| Compound | Theory | Remark | W_sep [J m-2] |
|---|---|---|---|
| I4/mmm NbGa3(001) with a P6422 TaSi2(10-10) overlayer, coincidence cell 3 | ML-r2SCAN+rVV10 | this method failed a lab check | 3.38 |
| Pnma NdBO3(100) with a C2/m TaAs2(20-1) overlayer, coincidence cell 2 | ML-r2SCAN+rVV10 | this method failed a lab check | 0.85 |